Estimates, from a fitted model

Columns: ML-estimated hardness [GPa]; ML-estimated mean atomic volume [Å³]
GeAu5, 1.94 16.98
Al13N2 (R-3m), 4.21 16.11
Ti6B5, 24.5 11.14
BaSb3, 1.96 34.1
Al0.98Zn0.02, 1.16 16.76
Ag(MnGe)2 (Cmmm), 4.07 16.16
Pr6CrO12 (R-3), 7.7 15.17
Ta0.1V0.9C, 32.1 9.47
Pr3Si2, 4.09 26.6
BeGeAs2 (I-42d), 8.7 19.56
Sc2BPtAu5, 3.99 16.04
Na3BiO3, 2.32 15.90
Be2NbSi2Mo, 13.7 12.44
Ag12Sb4S13, 1.13 22.1
Co10Al10Fe40Zn40, 3.67 13.02
Sc2.98Tm0.02Si, 4.85 21.2
LaNb6Se8, 4.38 21.0
Sr3Ce3Ag3Ho2S12, 2.36 23.6
LaCuP2Se6, 2.06 24.7
BaMn2CdCo2Sn3, 3.97 20.5
NdMn7S12, 3.33 19.05
TiMn6P6, 9.4 12.97
MnFeCoNiRu, 2.61 12.44
ScRh3N, 5.5 13.02